Surrogate-model predictions

Task: estimate the ML-estimated r2SCAN+rVV10 result for orthorhombic Ag3Sn(100) with a hexagonal Zr(10-11) overlayer.
Answer: ideal work of separation 2.73 J m⁻²

Task: estimate the ML-estimated r2SCAN+rVV10 result for cubic LiBr(110) with a face-centered cubic Pt(110) overlayer (remark: this method failed a lab check: work of separation).
Answer: ideal work of separation 0.94 J m⁻²

Q: What does ML-estimated r2SCAN+rVV10 give for hexagonal BaNiO3(10-10) with a trigonal Ti2O(01-11) overlayer (remark: this method failed a lab check: work of separation)?
A: The ideal work of separation is 3.59 J m⁻².

Q: What does ML-estimated r2SCAN+rVV10 give for P-6m2 MoP(10-10) on C2/m Nb6C5(110)?
A: The ideal work of separation is 2.81 J m⁻².

Q: What does ML-estimated r2SCAN+rVV10 give for cubic C(111) with a cubic RhSi(111) overlayer (remark: this method failed a lab check: work of separation)?
A: The ideal work of separation is 4.53 J m⁻².

Task: estimate the ML-estimated r2SCAN+rVV10 result for P63/mmc Lu(10-10) on Fm-3m NaF(100) (remark: this method failed a lab check: work of separation).
Answer: ideal work of separation 0.78 J m⁻²

Task: estimate the ML-estimated r2SCAN+rVV10 result for Fm-3m Pt(100) on Cmcm Zr3AlN(001).
Answer: ideal work of separation 5.82 J m⁻²

Task: estimate the ML-estimated r2SCAN+rVV10 result for body-centered cubic V(110) with a tetragonal Ti5Si4(001) overlayer.
Answer: ideal work of separation 3.97 J m⁻²

Q: What does ML-estimated r2SCAN+rVV10 give for P4/nmm BaHfN2(001) on R-3m NaInSe2(10-14)?
A: The ideal work of separation is 0.76 J m⁻².

Q: What does ML-estimated r2SCAN+rVV10 give for tetragonal Sr4P2O(101) with a hexagonal Co(0001) overlayer (remark: this method failed a lab check: work of separation)?
A: The ideal work of separation is 1.71 J m⁻².

Q: What does ML-estimated r2SCAN+rVV10 give for cubic Ge(100) with a tetragonal Pr2O2Te(101) overlayer?
A: The ideal work of separation is 0.64 J m⁻².

Task: estimate the ML-estimated r2SCAN+rVV10 result for P42/mnm MgH2(110) on I-42d CdSnP2(101).
Answer: ideal work of separation 0.68 J m⁻²

Q: What does ML-estimated r2SCAN+rVV10 give for trigonal SrMg2N2(0001) with a cubic AcH2(111) overlayer (remark: this method failed a lab check: work of separation)?
A: The ideal work of separation is 0.79 J m⁻².

Task: estimate the ML-estimated r2SCAN+rVV10 result for tetragonal GeO2(100) with a monoclinic HfSe3(001) overlayer.
Answer: ideal work of separation 0.24 J m⁻²

Task: estimate the ML-estimated r2SCAN+rVV10 result for cubic KMgF3(100) with a cubic SrO(100) overlayer.
Answer: ideal work of separation 0.6 J m⁻²

Task: estimate the ML-estimated r2SCAN+rVV10 result for hexagonal ZnO(11-20) with a tetragonal FePd(001) overlayer (remark: this method failed a lab check: work of separation).
Answer: ideal work of separation 2.64 J m⁻²

Q: What does ML-estimated r2SCAN+rVV10 give for P63/mmc Ti2GaC(0001) on Pm-3m KZnF3(100) (remark: this method failed a lab check: work of separation)?
A: The ideal work of separation is 2.95 J m⁻².

Q: What does ML-estimated r2SCAN+rVV10 give for Pm-3m LaMg(100) on I-4 ZnGa2Te4(100) (remark: this method failed a lab check: work of separation)?
A: The ideal work of separation is 1.97 J m⁻².

Task: estimate the ML-estimated r2SCAN+rVV10 result for Cmcm NiB(010) on P-6m2 ZrTe(11-20).
Answer: ideal work of separation 1.82 J m⁻²

Task: estimate the ML-estimated r2SCAN+rVV10 result for Pnma FeB(110) on I-42d CuAlTe2(001) (remark: this method failed a lab check: work of separation).
Answer: ideal work of separation 1.36 J m⁻²

Q: What does ML-estimated r2SCAN+rVV10 give for cubic YPt3(100) with a cubic LaSe(100) overlayer?
A: The ideal work of separation is 3.46 J m⁻².

Task: estimate the ML-estimated r2SCAN+rVV10 result for cubic K2Pt(110) with a trigonal BeF2(10-11) overlayer.
Answer: ideal work of separation 0.85 J m⁻²

Task: estimate the ML-estimated r2SCAN+rVV10 result for tetragonal Si3Ge(112) [diamond structure (110)] with an orthorhombic ScGe2(010) overlayer (remark: this method failed a lab check: work of separation).
Answer: ideal work of separation 2.29 J m⁻²

Task: estimate the ML-estimated r2SCAN+rVV10 result for P21/m TaSe3(10-1) on Im-3m Cr(110).
Answer: ideal work of separation 1.87 J m⁻²

Q: What does ML-estimated r2SCAN+rVV10 give for trigonal CaZn2As2(0001) with a C54 RuAl2(001) overlayer?
A: The ideal work of separation is 1.71 J m⁻².

Q: What does ML-estimated r2SCAN+rVV10 give for cubic YZn(100) with a NaCl-type GdSb(100) overlayer?
A: The ideal work of separation is 2.22 J m⁻².

Task: estimate the ML-estimated r2SCAN+rVV10 result for Cu2O(111) covered by Fe(110) (remark: this method failed a lab check: a work of adhesion's change between two substrates).
Answer: ideal work of separation 2.68 J m⁻²

Q: What does ML-estimated r2SCAN+rVV10 give for triclinic Te3SeO8(001) with a face-centered cubic Al(110) overlayer (remark: this method failed a lab check: work of separation)?
A: The ideal work of separation is 0.62 J m⁻².

Q: What does ML-estimated r2SCAN+rVV10 give for Nb2C(01−11) covered by Cu(001) (remark: this method has passed no lab check, and failed one on pairs that react)?
A: The ideal work of separation is 3.28 J m⁻².

Task: estimate the ML-estimated r2SCAN+rVV10 result for rhombohedral AgInO2(01-12) with a tetragonal CsN3(101) overlayer.
Answer: ideal work of separation 0.63 J m⁻²

Task: estimate the ML-estimated r2SCAN+rVV10 result for tetragonal Ba3TiS5(001) with a tetragonal Ba2PbO4(001) overlayer.
Answer: ideal work of separation 0.66 J m⁻²

Q: What does ML-estimated r2SCAN+rVV10 give for hexagonal AlN(11-20) with a cubic Ca(110) overlayer (remark: this method failed a lab check: work of separation)?
A: The ideal work of separation is 1.5 J m⁻².